At the ML-DFT (r2SCAN) level, a crystalline W₃CrSc₄ gate on a-HfO₂, with 4.5 O/nm² at the interface (remark: a learned potential made the glass; this method failed a lab check) shows a gate electrode EWF of 3.49 eV.

According to ML-DFT (r2SCAN), a PtRh gate on a-ZrO₂ (remark: a learned potential made the glass; this method failed a lab check) has a gate electrode EWF of 4.97 eV.

At the ML-DFT (r2SCAN) level, a Pd₃Mn gate on a-ZrO₂ (remark: a learned potential made the glass; this method failed a lab check) shows a gate electrode EWF of 4.68 eV.

At the ML-DFT (r2SCAN) level, a Rh₃Ti gate on a-Al₂O₃ (remark: a learned potential made the glass; this method failed a lab check) shows a gate electrode EWF of 4.58 eV.

According to ML-DFT (r2SCAN), a Mg₃Ir gate on a-HfO₂ (remark: a learned potential made the glass; this method failed a lab check) has a gate electrode EWF of 3.31 eV.

At the ML-DFT (r2SCAN) level, Ni3Be on amorphous HfSiO4 with 2 O/nm² between them (remark: a learned potential made the glass; this method failed a lab check) shows a gate electrode EWF of 4.87 eV.

According to ML-DFT (r2SCAN), crystalline MoCaN2 on amorphous HfO2 with 4.5 O/nm² between them (remark: a learned potential made the glass; this method failed a lab check) has a gate electrode EWF of 4.41 eV.

According to ML-DFT (r2SCAN), a Ti₃La gate on a-SiO₂ (remark: a learned potential made the glass; this method failed a lab check) has a gate electrode EWF of 3.16 eV.

According to ML-DFT (r2SCAN), Ti3Be on amorphous HfSiO4 (remark: a learned potential made the glass; this method failed a lab check) has a gate electrode EWF of 3.93 eV.

At the ML-DFT (r2SCAN) level, a Mo₃Pt gate on a-SiO₂ (remark: a learned potential made the glass; this method failed a lab check) shows a gate electrode EWF of 4.27 eV.

At the ML-DFT (r2SCAN) level, an OsPt gate on a-Al₂O₃ (remark: a learned potential made the glass; this method failed a lab check) shows a gate electrode EWF of 5.09 eV.

According to ML-DFT (r2SCAN), a Rh₃Fe gate on a-HfO₂ (remark: a learned potential made the glass; this method failed a lab check) has a gate electrode EWF of 4.59 eV.

According to ML-DFT (r2SCAN), CoAl on amorphous HfSiO4 (remark: a learned potential made the glass; this method failed a lab check) has a gate electrode EWF of 4.10 eV.

At the ML-DFT (r2SCAN) level, a crystalline TaAlN₂ gate on a-Al₂O₃ (remark: a learned potential made the glass; this method failed a lab check) shows a gate electrode EWF of 4.03 eV.

According to ML-DFT (r2SCAN), a crystalline Zr₃MoC₄ gate on a-Al₂O₃ (remark: a learned potential made the glass; this method failed a lab check) has a gate electrode EWF of 3.91 eV.

According to ML-DFT (r2SCAN), Ta3Zr on amorphous ZrO2 (remark: a learned potential made the glass; this method failed a lab check) has a gate electrode EWF of 3.81 eV.